Surrogate-model predictions

Q: What does ML-HSE06 give for the Ca_Ga-Y_Ga complex in α-GaN?
A: The binding energy (positive if they attract) (Fermi level at mid-gap) is -0.07 eV.

Task: estimate the ML-predicted HSE06 result for a complex of one Cu atom in an interstitial position and the C interstitial at nearest-neighbour separation in Si-I.
Answer: binding energy for E_F pinned at mid-gap 0.94 eV

Q: What does ML-HSE06 give for Se at an O site next to Ti in place of one Al atom in α-Al2O3?
A: The binding energy (positive if they attract) (Se_O(0) + Ti_Al(0) → Se_O–Ti_Al(0)) is 0.28 eV.

Task: estimate the ML-estimated HSE06 result for interstitial Fe and an interstitial N atom side by side in Ge-I.
Answer: binding energy (positive if they attract) (Fe_i(0) + N_i(0) → Fe_i–N_i(0)) 1.15 eV

Q: What does surrogate HSE06 give for one W atom in place of a host Hf atom next to Na substituting for Hf in monoclinic HfO2?
A: The binding energy of the -3 complex is 0.17 eV.

Q: What does ML-estimated HSE06 give for a hydrogen interstitial beside gold in place of one carbon atom in 4H-SiC?
A: The binding energy with pair and constituents neutral is 2.76 eV.

Task: estimate the ML-HSE06 result for Te on the C site beside a Si_C substitution in diamond.
Answer: reaction energy gain for Si_C(0) + Te_C(+1) → Si_C–Te_C(+1) -1.08 eV

Task: estimate the estimated HSE06 result for substitutional Ag on the Si sublattice paired with a B atom occupying a Hf site in zircon-type HfSiO4.
Answer: binding energy (positive if they attract) (Ag_Si(-3) + B_Hf(-1) → Ag_Si–B_Hf(-4)) 0.1 eV

Task: estimate the ML-predicted HSE06 result for Zr on Si's site next to interstitial O in β-Si3N4 (P63/m).
Answer: binding energy for Zr_Si(0) + O_i(0) → Zr_Si–O_i(0) 0.95 eV

Task: estimate the estimated HSE06 result for a nearest-neighbor pair of Re substituting for Zr and a B_Zr substitution in Hf0.5Zr0.5O2 in hafnia's polar orthorhombic form, with Hf and Zr in alternate (001) planes.
Answer: binding energy (positive if they attract) (B_Zr(-1) + Re_Zr(-2) → B_Zr–Re_Zr(-3)) 0.11 eV

Q: What does estimated HSE06 give for the nearest-neighbour configuration of a single Na atom replacing Zr and Zn occupying one Zr site in monoclinic ZrO2?
A: The energy gain upon Na_Zr(-1) + Zn_Zr(-2) → Na_Zr–Zn_Zr(-3) is 0.64 eV.

Task: estimate the surrogate HSE06 result for the first-neighbour pair formed by one Ni atom in an interstitial position and a single Li atom replacing Al in 2H-AlN.
Answer: binding energy for all-neutral constituents 4.38 eV

Task: estimate the ML-predicted HSE06 result for the P_Si-N_i complex in α-quartz SiO2.
Answer: binding energy at E_F = the valence band's top -1.98 eV